Values estimated by a neural network for known or invented materials (not first-principles results)

crystal & space group & theory & result \\
\hline
K2Pt3HfS6 & R-3m & ML-r2SCAN & ε∞ (r2SCAN) 6.4 \\
C20H15NO & P-1 & ML-HSE06 & electronic dielectric constant 3.1 \\